Learned estimates of DFT results (not first-principles results).

1. InAlAs2(110) with a BeAu overlayer: ML-r2SCAN with HSE06 band edges (remark: this method failed a lab check) n-type Schottky barrier height 0.64 eV
2. InAs(110) with a VZn3 overlayer: ML-r2SCAN with HSE06 band edges (remark: this method failed a lab check) n-type Schottky barrier height -0.40 eV
3. PtSn on CdS(0001): ML-r2SCAN with HSE06 band edges (remark: this method failed a lab check) n-type Schottky barrier height 0.35 eV
4. CdSe(000-1) with a NbPd3 overlayer: ML-r2SCAN with HSE06 band edges (remark: this method failed a lab check) n-type Schottky barrier height 0.25 eV
5. AlGaN2(10-10) with a Sb overlayer: ML-r2SCAN with HSE06 band edges (remark: this method failed a lab check) n-type Schottky barrier height 1.69 eV
6. AlN(0001) with a MgIr2 overlayer: ML-r2SCAN with HSE06 band edges (remark: this method failed a lab check) n-type Schottky barrier height 2.89 eV
7. MgRh on 3C-SiC(001): ML-r2SCAN with HSE06 band edges (remark: this method failed a lab check) n-type Schottky barrier height 0.69 eV
8. RuZn3 on ZnS(001): ML-r2SCAN with HSE06 band edges (remark: this method failed a lab check) n-type Schottky barrier height 1.36 eV
9. Sc3RuC4 on H-terminated diamond(110): ML-r2SCAN with HSE06 band edges (remark: this method failed a lab check) n-type Schottky barrier height 4.80 eV
10. Ge(111) with a HfPt3 overlayer: ML-r2SCAN with HSE06 band edges (remark: this method failed a lab check) n-type Schottky barrier height 0.66 eV
11. Ge(100) with a HfRh3 overlayer: ML-r2SCAN with HSE06 band edges (remark: this method failed a lab check) n-type Schottky barrier height 0.59 eV
12. GaN(000-1) with a Be5Au overlayer: ML-r2SCAN with HSE06 band edges (remark: this method failed a lab check) n-type Schottky barrier height 1.09 eV
13. ZnO(10-10) with a V3Sb overlayer: ML-r2SCAN with HSE06 band edges (remark: this method failed a lab check) n-type Schottky barrier height -0.20 eV
14. ScRh3 on InAlAs2(110): ML-r2SCAN with HSE06 band edges (remark: this method failed a lab check) n-type Schottky barrier height 0.44 eV
15. GaSb(110) with a Zr2Ga overlayer: ML-r2SCAN with HSE06 band edges (remark: this method failed a lab check) n-type Schottky barrier height 0.28 eV
16. AlGaN2(0001) with an α-FeSi2 overlayer: ML-r2SCAN with HSE06 band edges (remark: this method failed a lab check) n-type Schottky barrier height 1.53 eV
17. AlN(000-1) with a V3Sn overlayer: ML-r2SCAN with HSE06 band edges (remark: this method failed a lab check) n-type Schottky barrier height 2.05 eV
18. Ga2AsSb(001) with an Y2Au overlayer: ML-r2SCAN with HSE06 band edges (remark: this method failed a lab check) n-type Schottky barrier height -0.22 eV
19. InAs(100) with a ZrW2 overlayer: ML-r2SCAN with HSE06 band edges (remark: this method failed a lab check) n-type Schottky barrier height -0.42 eV
20. BeTe(110) with an YPb3 overlayer: ML-r2SCAN with HSE06 band edges (remark: this method failed a lab check) n-type Schottky barrier height 1.65 eV
21. AlGaAs2(110) with a WRh3 overlayer: ML-r2SCAN with HSE06 band edges (remark: this method failed a lab check) n-type Schottky barrier height 0.84 eV
22. Nb3Se4 on BAs(001): ML-r2SCAN with HSE06 band edges (remark: this method failed a lab check) n-type Schottky barrier height 1.31 eV
23. 3C-SiC(110) with a V3B2 overlayer: ML-r2SCAN with HSE06 band edges (remark: this method failed a lab check) n-type Schottky barrier height 0.47 eV
24. Si(111) with a GdB6 overlayer: ML-r2SCAN with HSE06 band edges (remark: this method failed a lab check; 4f levels left out) n-type Schottky barrier height 0.45 eV
25. Ge(100) with a Ti3SiC2 overlayer: ML-r2SCAN with HSE06 band edges (remark: this method failed a lab check) n-type Schottky barrier height 0.47 eV
26. Ge(100) with a FeCo2Si overlayer: ML-r2SCAN with HSE06 band edges (remark: this method failed a lab check) n-type Schottky barrier height 0.56 eV
27. NbZn3 on 4H-SiC(0001): ML-r2SCAN with HSE06 band edges (remark: this method failed a lab check) n-type Schottky barrier height 1.25 eV
28. CdTe(110) with a TiAl2 overlayer: ML-r2SCAN with HSE06 band edges (remark: this method failed a lab check) n-type Schottky barrier height 0.03 eV
29. c-BN(001) with an YSe overlayer: ML-r2SCAN with HSE06 band edges (remark: this method failed a lab check) n-type Schottky barrier height 3.30 eV
30. PdSb2 on GaN(0001): ML-r2SCAN with HSE06 band edges (remark: this method failed a lab check) n-type Schottky barrier height 0.79 eV
31. AlGaN2(0001) with a Re2P overlayer: ML-r2SCAN with HSE06 band edges (remark: this method failed a lab check) n-type Schottky barrier height 1.55 eV
32. GaP(110) with a ScNi2 overlayer: ML-r2SCAN with HSE06 band edges (remark: this method failed a lab check) n-type Schottky barrier height 1.06 eV